Estimates from a network trained on simulations for known or invented materials:

When amorphous Ge84Bi16 oxide is calculated with ML-r²SCAN (remark: a learned potential made the glass), the static dielectric constant is 8.
We ran ML-r²SCAN on a-Ba0.59Si0.24Ti0.17Ox (remark: a learned potential made the glass) and found that its static dielectric constant is 14.
When a-Ta0.62Bi0.18Al0.1W0.1Ox is calculated with ML-r²SCAN (remark: a learned potential made the glass), the static dielectric constant is 18.
When a-Hf0.43Ba0.33Ta0.24Ox is calculated with ML-r²SCAN (remark: a learned potential made the glass), the static dielectric constant is 16.
We ran ML-r²SCAN on a-HfYOx (Hf:Y = 80:20) (remark: a learned potential made the glass) and found that its static dielectric constant is 19.
When a-Mg–As–Se (5 at.% Mg, 13 at.% As and 82 at.% Se) is calculated with ML-r²SCAN (remark: a learned potential made the glass), the static dielectric constant is 10.
When a-Fe–Si–N–O (26 at.% Fe, 46 at.% Si, 16 at.% N and 12 at.% O, mass density 2.283 g cm⁻³) is calculated with ML-r²SCAN (remark: a learned potential made the glass), the static dielectric constant is 13.
When amorphous silicon-boron-nitrogen (65 at.% Si, 8 at.% B and 27 at.% N, mass density 2.589 g cm⁻³) is calculated with ML-r²SCAN (remark: a learned potential made the glass), the static dielectric constant is 16.
We ran ML-r²SCAN on a-Ti0.67Ge0.18La0.15Ox (remark: a learned potential made the glass) and found that its static dielectric constant is 23.
When a-Ga–P (46 at.% Ga and 54 at.% P, mass density 2.861 g cm⁻³) is calculated with ML-r²SCAN (remark: a learned potential made the glass), the static dielectric constant is 17.
We ran ML-r²SCAN on amorphous As36Ge20Se27S17 (remark: a learned potential made the glass) and found that its static dielectric constant is 11.
When amorphous Nb94Pd6 oxide is calculated with ML-r²SCAN (remark: a learned potential made the glass), the static dielectric constant is 25.
We ran ML-r²SCAN on a-B0.4Ga0.28Ca0.27Al0.05Ox (remark: a learned potential made the glass) and found that its static dielectric constant is 9.
We ran ML-r²SCAN on a-Ge–As–Se (25 at.% Ge, 30 at.% As and 45 at.% Se) (remark: a learned potential made the glass) and found that its static dielectric constant is 12.
We ran ML-r²SCAN on a-Si–Sb–Te–Se (10 at.% Si, 13 at.% Sb, 33 at.% Te and 44 at.% Se) (remark: a learned potential made the glass) and found that its static dielectric constant is 20.
When a-Al0.52Ga0.19Zn0.17In0.12Ox is calculated with ML-r²SCAN (remark: a learned potential made the glass), the static dielectric constant is 10.
When amorphous hafnium germanium oxide (Ge/(Hf+Ge) = 0.32) is calculated with ML-r²SCAN (remark: a learned potential made the glass), the static dielectric constant is 15.
We ran ML-r²SCAN on a-Si–C–N–O (65 at.% Si, 15 at.% C, 14 at.% N and 6 at.% O, mass density 2.283 g cm⁻³) (remark: a learned potential made the glass) and found that its static dielectric constant is 14.
When a-Si-Ca-Mg-B-O-N (cation ratio Si:Ca:Mg:B = 51:28:12:9, N/(N+O) = 0.43) is calculated with ML-r²SCAN (remark: a learned potential made the glass), the static dielectric constant is 9.
We ran ML-r²SCAN on amorphous Pu43Ga15Te42 (remark: a learned potential made the glass) and found that its static dielectric constant is 20.
When a-Si3C5H2 (mass density 2.100 g cm⁻³) is calculated with ML-r²SCAN (remark: a learned potential made the glass), the static dielectric constant is 8.
We ran ML-r²SCAN on a-SiPAlOx (Si:P:Al = 80:13:7) (remark: a learned potential made the glass) and found that its static dielectric constant is 4.0.
When a-Ge–Se–S (34 at.% Ge, 45 at.% Se and 21 at.% S) is calculated with ML-r²SCAN (remark: a learned potential made the glass), the static dielectric constant is 8.
We ran ML-r²SCAN on a-Nb0.52Ti0.25Hf0.23Ox (remark: a learned potential made the glass) and found that its static dielectric constant is 23.